Compound & Space group & Method & Remark & Glass limit of κ$_{lat}$ [W/m-K] \\
\hline
SrLa4Ti6CdO20 & I-4m2 & ML-r²SCAN & - & 1.54 \\
HfTiBi & I4/mmm & ML-r²SCAN & probably metallic, and in good metals electrons carry most of the heat & 0.493 \\
RuN & F$\bar{4}$3m, no. 216 & ML-r²SCAN & probably metallic, and in good metals electrons carry most of the heat & 1.33 \\
ordered Zr$_{0.5}$Ti$_{0.5}$AuSi$_{2}$ & P4mm, no. 99 & ML-r²SCAN & probably metallic, and in good metals electrons carry most of the heat & 0.97 \\
LaFe$_{4}$NiGe$_{3}$Au$_{4}$ & P4/mmm, no. 123 & ML-r²SCAN & probably metallic, and in good metals electrons carry most of the heat & 0.651 \\
Cu2Ag4GeIr & I41/amd & ML-r²SCAN & probably metallic, and in good metals electrons carry most of the heat & 0.690 \\
CaPdGaSn & R3m, no. 160 & ML-r²SCAN & probably metallic, and in good metals electrons carry most of the heat & 0.586 \\
CsSc$_{2}$NbCdTe$_{7}$ & Fd$\bar{3}$m, no. 227 & ML-r²SCAN+rVV10 & probably metallic, and in good metals electrons carry most of the heat & 0.323 \\
Nb$_{3}$Co$_{3}$TeO$_{3}$ & P$\bar{3}$m1, no. 164 & ML-r²SCAN & probably metallic, and in good metals electrons carry most of the heat & 0.94 \\
Zr$_{2}$TiV$_{4}$CrW & R$\bar{3}$m, no. 166 & ML-r²SCAN & probably metallic, and in good metals electrons carry most of the heat & 0.83 \\
SmFeZr & Pnma, no. 62 & ML-r²SCAN & probably metallic, and in good metals electrons carry most of the heat & 0.521 \\
Sc2YIr2 & Immm & ML-r²SCAN & probably metallic, and in good metals electrons carry most of the heat & 0.591 \\
SrAcNi$_{2}$Ge$_{2}$ & P$\bar{3}$m1, no. 164 & ML-r²SCAN & probably metallic, and in good metals electrons carry most of the heat & 0.561 \\
ordered Mg$_{2}$RuGa$_{0.5}$Al$_{0.5}$ & P$\bar{6}$m2, no. 187 & ML-r²SCAN & probably metallic, and in good metals electrons carry most of the heat & 0.93 \\
Tb2NiTiO6 & P21/c & ML-r²SCAN+U & - & 1.47 \\
C$_{12}$H$_{12}$F$_{3}$N$_{2}$Nb & P$\bar{1}$, no. 2 & ML-r²SCAN+rVV10 & - & 0.91 \\
Zn$_{2}$CoTeO$_{6}$ & C2/c, no. 15 & ML-r²SCAN+U & - & 1.32 \\
La$_{3}$RuIr$_{3}$Ge$_{2}$ & P$\bar{6}$2m, no. 189 & ML-r²SCAN & probably metallic, and in good metals electrons carry most of the heat & 0.576 \\
Ti$_{2}$ZnNi$_{9}$Hg$_{3}$ & P1, no. 1 & ML-r²SCAN & probably metallic, and in good metals electrons carry most of the heat & 0.90 \\
Ca$_{3}$P$_{2}$S & P$\bar{3}$m1, no. 164 & ML-r²SCAN+rVV10 & - & 1.01 \\
Cs3Lu2Cl7O13 & C2/c & ML-r²SCAN+U & - & 0.535 \\
LiMn$_{4}$C$_{3}$ & P4/mmm, no. 123 & ML-r²SCAN & probably metallic, and in good metals electrons carry most of the heat & 1.74 \\
Y$_{2}$SnHg$_{2}$B & Cmcm, no. 63 & ML-r²SCAN & probably metallic, and in good metals electrons carry most of the heat & 0.551 \\
DyZr$_{3}$Ti$_{16}$As$_{3}$P & P3m1, no. 156 & ML-r²SCAN & probably metallic, and in good metals electrons carry most of the heat & 1.00 \\